crystal  space group  functional  electron density-of-states effective mass [m_0]
C14H14Br2N2O4  P-1  ML-r²SCAN+rVV10  5.9
C22Ga34Bi2Ni2O20  P-1  ML-r²SCAN+rVV10  1.49
Cr₃GeSe₈O₂₀  Cmcm  ML-r²SCAN+U  3.1
Na5SiP3  P21/c  ML-DFT (r2SCAN)  2.49
C₁₆H₂₀TiTe₁₄O₂  P-1  ML-r²SCAN+rVV10  4.3
Fr₆Cs₄K₆Rb₉F₂₅  C2/m  ML-DFT (r2SCAN)  0.48
Sn₂V₂O₇  Fd-3m  ML-DFT (r2SCAN)  1.14
RaCuGe₂O₆  I4/mmm  ML-DFT (r2SCAN)  12.2
Pb₂ZnF₆  Fm-3m  ML-DFT (r2SCAN)  1.31
SnMo3(PO4)6  P1  ML-r²SCAN+U  9.8
ErOI  P4/ncc  ML-DFT (r2SCAN)  4.4
Na₃LaW₂N₆  C2/m  ML-DFT (r2SCAN)  1.62
Al₃ZnCd₂Sb₃Se₃  R3m  ML-r²SCAN+rVV10  0.129
Ba₃Sr₆Fe₃CoRh₂O₁₈  P-42₁m  ML-DFT (r2SCAN)  9.6
CsMn4Cl9  I41/a  ML-r²SCAN+U+rVV10  10.7
SbCa(PO₄)₃  R3c  ML-r²SCAN+U  0.70
SrMo₂O₇  C2/c  ML-DFT (r2SCAN)  7.3
AgFeGeO4  C2/c  ML-r²SCAN+U  5.1
N₁₅H₂₂O₂  P2₁  ML-r²SCAN+rVV10  11.1
NaCoZrS₃  P2₁/m  ML-DFT (r2SCAN)  1.72
Sr3Ga10GeO20  C2/m  ML-DFT (r2SCAN)  0.33
Cs₄HF₃  Pm-3m  ML-DFT (r2SCAN)  1.08
Ba₅Re₃O₁₅(PO₃)  P6₃cm  ML-DFT (r2SCAN)  15.0
KRbNa2Mg2Po4  I-4m2  ML-r²SCAN+rVV10  0.154
Ba₂HgP₂  Cmc2₁  ML-DFT (r2SCAN)  0.215
Rb₂LaPu₃O₁₂  C2/m  ML-DFT (r2SCAN)  4.6
Na₂Ac₃AsO₈  R-3  ML-r²SCAN+U  0.47
Cs₆Si₃Ge₃Se₁₃S₇  P-1  ML-r²SCAN+rVV10  3.2
TlO(OH)  Cmc21  ML-r²SCAN+rVV10  0.205
Fr₂RbHg₂F₇  I4/mmm  ML-DFT (r2SCAN)  0.52
Bi₂Se₂BrCl  Pmm2  ML-r²SCAN+rVV10  0.54
Li₂NpReF₄  R-3m  ML-r²SCAN+U  3.0